compound & space group & functional & incompressibility [GPa] \\
\hline
C$_2$NiTi$_4$ & No. 9 & ML-DFT-r2SCAN & 178 \\
Ba$_2$O$_6$SeY & No. 225 & ML-DFT-r2SCAN & 137 \\
Fe$_2$MnNi$_3$O$_8$ & No. 74 & ML-r²SCAN+U & 194 \\
YScSr6 & P-6m2 & ML-DFT-r2SCAN & 16 \\
Mg$_{20}$Sc$_3$Sr$_6$ & No. 166 & ML-DFT-r2SCAN & 31 \\
EuHg$_{12}$Mg$_3$Mn$_4$Pt$_{12}$ & No. 139 & ML-DFT-r2SCAN & 109 \\
As$_4$BaMn$_4$Na & No. 123 & ML-DFT-r2SCAN & 42 \\
Li$_7$S$_6$V & No. 134 & ML-DFT-r2SCAN & 32 \\